# Approximate values from a learned model for materials that may not exist

According to ML-r²SCAN, Sc3Ga4 in Cmcm has an elastic constant (C11) of 149 GPa.

According to ML-r²SCAN, Ti3Nb9Al20N32 in R-3m has an elastic constant (C11) of 517 GPa.

At the ML-r²SCAN+rVV10 level, TeS in I4/mmm shows an elastic constant (C11) of 71 GPa.

At the ML-r²SCAN level, HfPt5Bi2 in R-3m shows an elastic constant (C11) of 182 GPa.

At the ML-r²SCAN level, Ba2Mg3Sn4PtAu9 in P-4m2 shows an elastic constant (C11) of 109 GPa.

At the ML-r²SCAN level, YbPd3 in Pm-3m shows an elastic constant (C11) of 166 GPa.

According to ML-r²SCAN+rVV10, Bi2Pb3Se6 in R-3m has an elastic constant (C11) of 85 GPa.

At the ML-r²SCAN level, La6Sm5Y8Tl3Ru2 in Amm2 shows an elastic constant (C11) of 78 GPa.

According to ML-r²SCAN, Li2La3B2C4 in P2 has an elastic constant (C11) of 147 GPa.

According to ML-r²SCAN, SrGa4As2 in Cmmm has an elastic constant (C11) of 88 GPa.

At the ML-r²SCAN+U level, Mg2VSO6 in P21/c shows an elastic constant (C11) of 281 GPa.

At the ML-r²SCAN level, Zr3O2 in Pmn21 shows an elastic constant (C11) of 328 GPa.

At the ML-r²SCAN level, CrCo3CH3 in Pm-3m shows an elastic constant (C11) of 360 GPa.

At the ML-r²SCAN level, WPd6Ge in Pm-3 shows an elastic constant (C11) of 271 GPa.

According to ML-r²SCAN, Ba8Rh2Pd in C2/m has an elastic constant (C11) of 20 GPa.

According to ML-r²SCAN, Ti2MgPd2 in P4/mbm has an elastic constant (C11) of 188 GPa.